Machine-learning estimates for known or invented materials:

ML-hybrid DFT (HSE06) predicts that Co on Zn's site in K2ZnGeO4 (I-4) (remark: further charges may be stable) has a transition level ε(+/0) measured from the VBM of 1.70 eV.